Surrogate-model predictions

NbRu(101) [P4/mmm]/Ni<sub>3</sub>P(101) [I-4] | surrogate r2SCAN+rVV10 | work of interfacial separation: 4.03 J/m²
Ti<sub>3</sub>Se<sub>4</sub>(10-10) [P6<sub>3</sub>/m]/Pt(111) [Fm-3m] | surrogate r2SCAN+rVV10 | work of interfacial separation: 2.44 J/m²
CsCl(110) [Pm-3m]/Sr<sub>2</sub>NBr(10-14) [R-3m] | surrogate r2SCAN+rVV10 | work of interfacial separation: 0.43 J/m²
TiC(100) [Fm-3m]/AgSbF<sub>6</sub>(100) [Ia-3] | surrogate r2SCAN+rVV10 (remark: this method failed a lab check: work of separation) | work of interfacial separation: 1.58 J/m²
V<sub>2</sub>B<sub>3</sub>(111) [Cmcm]/SrSi<sub>6</sub>N<sub>8</sub>(010) [Imm2] | surrogate r2SCAN+rVV10 (remark: this method failed a lab check: work of separation) | work of interfacial separation: 1.81 J/m²
Mn<sub>2</sub>Au(001) [I4/mmm]/Cu<sub>2</sub>SnTe<sub>3</sub>(010) [Imm2] | surrogate r2SCAN+rVV10 | work of interfacial separation: 1.82 J/m²
MnIr(112) [P4/mmm]/PbO(100) [Pbcm] | surrogate r2SCAN+rVV10 (remark: this method failed a lab check: work of separation) | work of interfacial separation: 0.98 J/m²
Ti<sub>5</sub>Si<sub>3</sub>(10-10) [P6<sub>3</sub>/mcm]/HfO<sub>2</sub>(110) [Pca2<sub>1</sub>] | surrogate r2SCAN+rVV10 (remark: this method failed a lab check: work of separation) | work of interfacial separation: 3.13 J/m²
Fd-3m MgRh2O4(100) on Pnnm FeSe2(101) | surrogate r2SCAN+rVV10 | work of interfacial separation: 1.81 J/m²
Pm-3m MgAg(100) on Fm-3m Ag(111) | surrogate r2SCAN+rVV10 | work of interfacial separation: 1.97 J/m²
HfRu(110) [Pm-3m]/Pd<sub>7</sub>Se<sub>2</sub>(001) [P2<sub>1</sub>/c] | surrogate r2SCAN+rVV10 | work of interfacial separation: 3.77 J/m²
KCl(100) [Fm-3m]/TaRuSb(110) [F-43m] | surrogate r2SCAN+rVV10 | work of interfacial separation: 0.52 J/m²
InSb(110) [F-43m]/CsH(100) [Fm-3m] | surrogate r2SCAN+rVV10 | work of interfacial separation: 0.23 J/m²
InF<sub>3</sub>(0001) [R-3c]/CdBr<sub>2</sub>(0001) [P6<sub>3</sub>mc] [4H polytype] | surrogate r2SCAN+rVV10 | work of interfacial separation: 0.22 J/m²
Mo<sub>2</sub>N(001) [I4<sub>1</sub>/amd]/ZnCr<sub>2</sub>O<sub>4</sub>(100) [Fd-3m] | surrogate r2SCAN+rVV10 (remark: this method failed a lab check: work of separation) | work of interfacial separation: 2.81 J/m²
Ir<sub>2</sub>P(110) [Fm-3m]/CuGaSe<sub>2</sub>(110) [I-42d] | surrogate r2SCAN+rVV10 (remark: this method failed a lab check: work of separation) | work of interfacial separation: 1.81 J/m²
I4/m Nb5Se4(100) on C2/m TaAs2(20-1) | surrogate r2SCAN+rVV10 | work of interfacial separation: 0.7 J/m²
ZrMo<sub>2</sub>(100) [Fd-3m]/Ag(111) [Fm-3m] | surrogate r2SCAN+rVV10 | work of interfacial separation: 2.76 J/m²
ZrC(100) [Fm-3m]/NbSe<sub>3</sub>(001) [P2<sub>1</sub>/m] | surrogate r2SCAN+rVV10 | work of interfacial separation: 0.81 J/m²
Ta<sub>3</sub>AlC<sub>2</sub>(0001) [P6<sub>3</sub>/mmc]/KYS<sub>2</sub>(0001) [R-3m] | surrogate r2SCAN+rVV10 (remark: this method failed a lab check: work of separation) | work of interfacial separation: 0.44 J/m²
LaPt<sub>2</sub>(111) [Fd-3m]/CoAl(100) [Pm-3m] | surrogate r2SCAN+rVV10 | work of interfacial separation: 4.13 J/m²
Co<sub>2</sub>Si(101) [Pnma]/Sb(01-15) [R-3m] | surrogate r2SCAN+rVV10 | work of interfacial separation: 2.23 J/m²
P63/m Ti3Se4(10-10) on 4H SiC(11-20) | surrogate r2SCAN+rVV10 (remark: this method failed a lab check: work of separation) | work of interfacial separation: 1.5 J/m²
Fm-3m TaC(100) on Fm-3m Cu(110) | surrogate r2SCAN+rVV10 | work of interfacial separation: 2.31 J/m²
TiAl(110) [P4/mmm]/Re(0001) [P6<sub>3</sub>/mmc] | surrogate r2SCAN+rVV10 | work of interfacial separation: 4.43 J/m²
Fe<sub>2</sub>B(101) [I4/mcm]/Y<sub>2</sub>C<sub>3</sub>(100) [I-43d] | surrogate r2SCAN+rVV10 | work of interfacial separation: 2.21 J/m²
Ti(0001) in contact with LaB<sub>6</sub>(111) | surrogate r2SCAN+rVV10 (remark: this method has passed no lab check, and failed one on pairs that react) | work of separation (WoS): 3.51 J/m²
Co<sub>2</sub>Al<sub>9</sub>(101) [P2<sub>1</sub>/c]/Zr(10-11) [P6<sub>3</sub>/mmc] | surrogate r2SCAN+rVV10 | work of interfacial separation: 3.61 J/m²
Re(0001) in contact with VN(001) | surrogate r2SCAN+rVV10 (remark: this method has passed no lab check, and failed one on pairs that react) | work of separation (WoS): 2.64 J/m²
AuSn<sub>4</sub>(010) [Ccce]/Ti<sub>5</sub>Si<sub>4</sub>(001) [P4<sub>1</sub>2<sub>1</sub>2] | surrogate r2SCAN+rVV10 | work of interfacial separation: 2.36 J/m²
CdZnTe<sub>2</sub>(100) [P-4m2] [zincblende (110)]/BaBr<sub>2</sub>(100) [Pnma] | surrogate r2SCAN+rVV10 | work of interfacial separation: 0.32 J/m²
TiIr<sub>3</sub>(100) [Pm-3m]/ThGe(100) [Fm-3m] | surrogate r2SCAN+rVV10 | work of interfacial separation: 4.2 J/m²